compound	space group	system	functional	ionization potential [eV]
BiCa2O6Sb	#14	(10-1) face, from the bulk band edges	ML-r2SCAN meta-GGA	5.3
Mg3Ga6As8	P-42m	(001) surface, from the bulk band edges	ML-HSE06 hybrid DFT	4.9
SrO2 (strontium peroxide)	#62	(010) face, from the bulk band edges	ML-r2SCAN meta-GGA	4.0
S4Sr2V	#11	(100) face, from the bulk band edges	ML-r2SCAN+rVV10	4.0
LiAlO2	Pna21	(010) surface, from the bulk band edges	ML-r2SCAN meta-GGA	7.4
ZnB4O7 (zinc tetraborate)	#2	(010) face, from the bulk band edges	ML-r2SCAN meta-GGA	7.6
MgO6Pb2Te	#225	(100) face, from the bulk band edges	ML-r2SCAN meta-GGA	6.2
SrTe2Zn	#122	(102) face, from the bulk band edges	ML-HSE06 hybrid DFT	5.1
HO6SeTlZr3	#11	(10-1) face, from the bulk band edges	ML-r2SCAN meta-GGA	5.2
Mg4O5Sr	#63	(010) face, from the bulk band edges	ML-HSE06 hybrid DFT	5.1
Li3LaBi2	P-3m1	(10-12) surface, from the bulk band edges	ML-r2SCAN meta-GGA	3.7
Cl7CsGe2Na2	#42	(103) face, from the bulk band edges	ML-HSE06 hybrid DFT	5.5
B2O5	#4	(100) face, from the bulk band edges	ML-r2SCAN meta-GGA	8.7
CsH	P63mc	(21-30) surface, from the bulk band edges	ML-r2SCAN meta-GGA	3.2
CuO (cupric oxide)	#84	(101) face, from the bulk band edges	ML-r2SCAN+rVV10	5.5
Ga2O4Sn	#40	(010) face, from the bulk band edges	ML-r2SCAN meta-GGA	6.7
W2SiS6	P-3m1	(10-10) surface, from the bulk band edges	ML-HSE06 hybrid DFT	5.4
IrP2 (iridium diphosphide)	#14	(001) face, from the bulk band edges	ML-HSE06 hybrid DFT	5.7
O4PV	#14	(11-1) face, from the bulk band edges	ML-r2SCAN+U	6.5
KO3SbSr	#14	(010) face, from the bulk band edges	ML-HSE06 hybrid DFT	4.6
SrSc2O4 (strontium scandate)	#5	(10-2) face, from the bulk band edges	ML-HSE06 hybrid DFT	5.9
orthorhombic manganese germanium nitride	-	(120) face, from the bulk band edges	ML-r2SCAN meta-GGA	5.0
Mn2P2Sr	#164	(10-11) face, from the bulk band edges	ML-HSE06 hybrid DFT	3.8
H3O3P	#33	(010) face, from the bulk band edges	ML-HSE06 hybrid DFT	8.8